Q: What does ML-r2SCAN give for aluminum phosphite in P63/m (T/K = 300)?
A: The isotopically pure lattice thermal conductivity is 5.5 W/(m K).

Q: What does ML-r²SCAN+rVV10 give for amorphous Ta–P–Al–O (14.7 at.% Ta, 8.6 at.% P, 7.4 at.% Al and 69.3 at.% O) (remark: a learned potential made the glass)?
A: The Young's modulus is 75 GPa.

Q: What does ML-HSE06 give for Al on Mg's site in MgTi2O2(PO4)2 in P21/c (remark: further charges may be stable)?
A: The transition level above valence band (+1/0) is 3.99 eV.

Task: estimate the ML-PBEsol result for the (11-22) surface of VO in P-6m2.
Answer: surface energy 1.68 J/m2